Estimated by a model fitted to DFT

| formula | symmetry | case | theory | remark | double donor level (2+/+) below E$_{c}$ [eV] |
|---|---|---|---|---|---|
| hafnium(IV) oxide | #29 | pair made of a Cd-on-Hf substitution and a Mn-on-Hf substitution | ML-hybrid DFT (HSE06) | shallow levels aren't counted | 5.52 |